Estimates, from a fitted model

In P3m1 Eu8Si4I9N7 the ML-estimated a lattice parameter is 6.60 Angstrom at room temperature.